Approximate values: calculated results with some random noise added.

For a nearest-neighbor Si(B)–V(N) pair in h-BN (P63/mmc) (remark: Si_B–v_N(0) has rearranged away from the named sites), approximate DFT-r2SCAN gives the transition level above valence band (0/-1) as about 3.69 eV.
Within approximate r2SCAN+rVV10 with HSE06 band edges, the hole barrier from the lower sheet into the upper for the HfSe3/WTeSe vdW heterojunction (remark: this method failed a lab check: barrier for holes) comes to about 0.56 eV.
The segregation energy at the deepest site for C in Ni at 650 K, according to approximate DFT-r2SCAN, is about -0.73 eV.
The approximate HSE06 (Ansatz, on a learned potential's structure, mesh ang: 32) segregation energy per defect for a Σ3 (112) twin boundary in copper with sulfur replacing the host atom at the spacious site is -0.09 eV.
Result for a nearest-neighbor N(O)–Sr(Zr) pair in monoclinic O2Zr (P21/c) (remark: N_O–Sr_Zr(0) has rearranged away from the named sites; the host may rearrange around N_O–Sr_Zr(0)), approximate DFT-HSE06 level, transition level above valence band (0/-1): about 2.39 eV.
Approximate DFT-HSE06 binding energy (positive if they attract) (between neutral defects) for a nearest-neighbor Lu(Hf)–Li(i) pair in monoclinic HfO2: about 4.93 eV.
For the junction between InP and In0.1875Ga0.8125As0.5Sb0.5 on a (001) InP substrate, the approximate HSE06 + SOC hole barrier from the first layer into the second is about -0.89 eV.
For Pt-doped Au at 850 K, the free energy of segregation to grain boundaries at the approximate DFT-r2SCAN level of theory is 0.0 eV.
